Predictions of a model fitted to DFT for known or invented materials.

ML-r2SCAN+rVV10 predicts that a-In₀.₂₂Se₀.₇₈ (remark: a learned potential made the glass) has a modulus of elasticity in tension of 22 GPa. ML-HSEsol gives Sr₃Ca₃La₂Sb₆ (space group P2₁3, #198) (remark: without LO-TO splitting) an ω_max(Γ) of 190 cm^-1. ML-r2SCAN+rVV10 predicts that Ca₄Bi₂SbN₂ (space group P4/mmm, #123) has a modulus of rigidity of 26 GPa. ML-r2SCAN+rVV10 gives a-Al₀.₇₇Hf₀.₂Si₀.₀₃O₁.₆₁ (remark: a learned potential made the glass) a formation energy E_f of -3.3 eV/atom. ML-DFT-r2SCAN predicts that amorphous Hf64B36 oxynitride with 7% N (remark: a learned potential made the glass) has a static dielectric constant of 14. ML-DFT-r2SCAN predicts that an isolated Rh solute atom in La (space group P6₃/mmc, #194) has a solution energy relative to the elemental solute of -0.7 eV. an ML model of the study of adsorption in HSE06+D4 (starting from r2SCAN's structures) gives the (121) surface plane of Mg₃Pd₄Pt₅Rh₂ (space group Pbam, #55) a CO adsorption energy (HSE06+D4) of -2.5 eV. ML-DFT-r2SCAN gives B17H32C17S2N4 (space group P-1) a CBM effective mass of 7 m0.